## Zr3Ti2Sb3 (P63/mcm), (10-11) surface
ML-RPBE results
adsorption energy of atomic nitrogen at the GGA-RPBE level: -2.2 eV

## ZnPtP(331) surface (F-43m)
an ML model of the study of adsorption in HSE06+D4 (starting from r2SCAN+rVV10's structures) results
E_ads of CO (HSE06+D4): -0.9 eV

## Hf4Ta3Ti2Si6(211) surface (P4/mbm)
ML-r2SCAN meta-GGA results
ΔE_H* (r2SCAN): -1.4 eV

## YScGe2(211) surface (Amm2)
ML-r2SCAN meta-GGA results
ΔE_H* (r2SCAN): -0.4 eV

## ReCo2Pt(100) surface (I-4m2)
ML-RPBE results
adsorption energy of atomic sulfur at the GGA-RPBE level: -2.1 eV

## Zn2AlSbN4 (Pmn21), (010) surface
an ML model of the study of adsorption in HSE06 (starting from r2SCAN+rVV10's structures) results
Ead of S using HSE06: 0.4 eV

## Pt4AgAu(11-2) surface (C2/m)
ML-r2SCAN meta-GGA results
adsorption energy of CH3 calculated with the r²SCAN functional: 0.5 eV

## Pd3Pt3SnAs2(11-21) surface (P-6)
ML-RPBE results
RPBE Ead(CO): -1.3 eV

## GdCu2(21-32) surface (P6/mmm)
ML-RPBE results
adsorption energy of atomic hydrogen at the GGA-RPBE level: -0.5 eV

## Fe5Ni7(112) surface (C2/m)
an ML model of the study of adsorption in HSE06+D4 (starting from r2SCAN's structures) results
E_ads(O) from HSE06+D4: -0.3 eV

## LiMnZn6(001) surface (P4/mmm)
ML-RPBE results
adsorption energy of atomic hydrogen at the GGA-RPBE level: 0.1 eV

## Sn(SeO4)F2(100) surface (P4/n)
ML-RPBE results
adsorption energy of atomic hydrogen at the GGA-RPBE level: -0.1 eV

## SiNiGa6(11-20) surface (R-3m)
ML-RPBE results
adsorption energy of atomic hydrogen at the GGA-RPBE level: 0.0 eV

## CeRu2B2(103) surface (Fddd)
ML-r2SCAN meta-GGA results
adsorption energy of H2O calculated with the r²SCAN functional: -1.0 eV

## La2Al3Si2 (C2/m), (20-3) surface
ML-r2SCAN meta-GGA results
ΔE_H* (r2SCAN): -0.5 eV

## Al5ZnSi4(001) surface (P4/mmm)
ML-RPBE results
adsorption energy of atomic nitrogen at the GGA-RPBE level: -0.5 eV

## Rb4ZnTe5 (C2/c), (110) surface
ML-r2SCAN meta-GGA results
ΔE_H* (r2SCAN): 0.6 eV

## Sr6Al2O(111) surface (C2/m)
ML-RPBE results
adsorption energy of atomic carbon at the GGA-RPBE level: 2.6 eV

## Gd4Hf7OsO22 (Fm-3m), (111) surface
an ML model of the study of adsorption in HSE06+D4 (starting from r2SCAN's structures) results
E_ads of OH (HSE06+D4): -0.2 eV

## FeIr5Al4(100) surface (P4/mmm)
ML-RPBE results
adsorption energy of atomic hydrogen at the GGA-RPBE level: -0.7 eV

## Mn3Co(001) surface (Cmcm)
ML-BEEF-vdW, on RPBE's structures results
H adsorption energy (BEEF-vdW): -0.6 eV

## GeHf2S4(001) surface (P2/m)
an ML model of the study of adsorption in HSE06 (starting from r2SCAN's structures) results
ΔE_ads(CH3) at the HSE06 level: 0.8 eV

## HoMn2AuTe2O12(011) surface (P-1)
an ML model of the study of adsorption in HSE06 (starting from r2SCAN's structures) results
ΔE_ads(H2O) at the HSE06 level: -1.2 eV

## NbVCo8Si2 (P31m), (0001) surface
an ML model of the study of adsorption in HSE06+D4 (starting from r2SCAN's structures) results
E_ads(O) from HSE06+D4: -0.8 eV

## In6Sb4As2Pd3(0001) surface (P3)
an ML model of the study of adsorption in HSE06 (starting from r2SCAN's structures) results
Ead of H using HSE06: 0.0 eV

## Ge3TeS2(11-20) surface (P3m1)
ML-r2SCAN meta-GGA results
ΔE_C* (r2SCAN): 4.4 eV

## NaTi2O4 (Pnma), (012) surface
ML-RPBE results
adsorption energy of atomic chlorine at the GGA-RPBE level: -2.0 eV

## La10Sn3Sb3(30-31) surface (P-62m)
ML-RPBE results
RPBE Ead(OOH): 1.4 eV

## yttrium monoselenide (YSe) (Fm-3m), (100) surface
an ML model of the study of adsorption in HSE06+D4 (starting from r2SCAN+rVV10's structures) results
E_ads(S) from HSE06+D4: -1.5 eV

## BaBi3O9(001) surface (P2_1/m)
ML-r2SCAN meta-GGA results
ΔE_H* (r2SCAN): -2.6 eV

## Hf3VGa2N2(01-13) surface (P3m1)
ML-r2SCAN meta-GGA results
ΔE_F* (r2SCAN): -2.7 eV

## Sc4Ni3Ir(104) surface (P4/mmm)
ML-RPBE results
adsorption energy of atomic hydrogen at the GGA-RPBE level: -0.8 eV